SnLa$_2$Si$_2$ [P4/mbm], (301) face by ML-RPBE => adsorption energy of H by RPBE -0.26 eV
ZnAl$_7$Sr$_2$P$_3$ [I$\bar{4}$m2], (114) face by ML-DFT (r2SCAN) => surface energy 0.73 J/m²
Co$_2$Mn$_4$GeSi [P$\bar{4}$m2], (001) face by ML-DFT (r2SCAN) => surface energy 1.84 J/m²
P4/nmm Ba$_2$OTe(001) with a P4$_2$/mnm IrO$_2$(101) overlayer by ML-r2SCAN+rVV10 with HSE06 band edges (remark: this method failed a lab check) => electron barrier 1.19 eV
amorphous Ge$_{53}$Sb$_7$Te$_{40}$ by ML-r2SCAN+rVV10 (remark: a learned potential made the glass) => Young's modulus 35.3 GPa
kagome-staircase nickel orthovanadate, nickel diffusion via vacancies, ion charge: 2, path: the easiest by ML-r2SCAN on a learned potential's paths => migration barrier 1.27 eV
monocalcium aluminate (CaAl$_2$O$_4$) [I4$_1$/a] by ML-DFT (r2SCAN) (remark: without LO-TO splitting) => highest zone-center phonon frequency 870 cm⁻¹
In$_2$Hg$_2$Se$_3$ [R$\bar{3}$m] by ML-DFT (r2SCAN) => resistivity at 300 K 70 μΩ cm
amorphous Sb$_{14}$Se$_{51}$Ta$_{35}$ by ML-r2SCAN+rVV10 (remark: a learned potential made the glass) => density 8.32 g/cm³
SnSr$_7$Ba$_{24}$O$_{32}$ [R3m] by ML-r2SCANh => static dielectric constant 33.9
AlCd$_2$AgTe$_4$ [I$\bar{4}$2m], (001) face, from the bulk band edges by ML-r2SCAN+rVV10 => ionization potential 5.27 eV
Al$_8$Zn$_4$Tb [I4/mmm], (100) face by ML-DFT (r2SCAN) => surface energy 0.85 J/m²
amorphous B$_{0.65}$Zn$_{0.18}$Al$_{0.17}$O$_{1.41}$ by ML-r2SCAN+rVV10 (remark: a learned potential made the glass) => Young's modulus 56 GPa
amorphous In37Bi34Ga29 oxide by ML-r2SCAN+rVV10 (remark: a learned potential made the glass) => Young's modulus 73 GPa
a-ZnTiO$_3$/4H-SiC interface by ML-r2SCAN with hybrid band edges (remark: a learned potential made the glass; this method failed a lab check) => electron barrier -0.16 eV
Ba6Te3Cl4F2 [P312] by ML-r2SCAN+rVV10 => mean electron effective mass 0.61 electron masses
amorphous Ni49Si35Mg16 by ML-DFT (r2SCAN) (remark: a learned potential made the glass; the modulus is about 15% above a fully relaxed glass's) => Young's modulus 125 GPa
Zn20SbAs3N20 [C2/m] by ML-r2SCAN+rVV10 => shear modulus 66 GPa
La2Rh3Bi5 [Cmc21] by ML-r2SCAN, quasi-harmonic to first order => mean linear thermal expansion at 300 K by r2SCAN 13.4 10⁻⁶/K
PbNb$_4$ZrBa$_3$O$_{16}$ [P2$_1$] by ML-r2SCAN+rVV10 => predicted band gap 2.68 eV
BiLa$_3$Se$_3$S [Cm], absolute temperature 300 K by ML-DFT (r2SCAN) => isotopically pure lattice thermal conductivity 2.26 W/(m K)
Sc3Zn2In [P4/mmm] by ML-DFT (r2SCAN) => shear modulus 45.5 GPa
GaSb/Al0.25Ga0.75Sb on GaSb(110) by ML-HSE06 with spin–orbit coupling (remark: this method failed a lab check) => hole barrier from the first layer into the second 0.11 eV
Ru(S) alloy at 500 K by ML-DFT (r2SCAN) => free energy of segregation to grain boundaries -1.69 eV
CuRu$_2$Sc$_3$ [Cmmm] by ML-DFT (r2SCAN) => plasma frequency 4.62 eV
calcium tellurite (CaTeO$_3$) [P2$_1$/c] by ML-hybrid DFT (HSE06) => predicted band gap 4.87 eV
AlGa$_7$N$_8$ [P3m1] by ML-hybrid DFT (HSE06) => predicted band gap 3.48 eV
CrTi$_2$Ge$_6$ [R$\bar{3}$m] by ML-DFT (r2SCAN) => shear modulus 83 GPa
C$_8$H$_{12}$CuN$_2$O$_8$S$_2$ [P2$_1$/c] by ML-r2SCAN+rVV10 => formation energy -0.54 eV per atom
PtPdTaSe$_4$ [I4mm] by ML-r2SCAN+rVV10 => plasma frequency 2.89 eV
amorphous Si$_{0.61}$Y$_{0.24}$Al$_{0.1}$Sr$_{0.05}$O$_{1.78}$ by an ML model of a learned potential => density 3.12 g/cm³
cadmium germanium arsenide (CdGeAs$_2$) [I$\bar{4}$2d], Ga$_\text{As}$, growth conditions most conducive to defect formation by ML-r2SCAN+rVV10 with HSE06 band edges (remark: further charges may be stable) => formation energy with Fermi level in mid gap 1.59 eV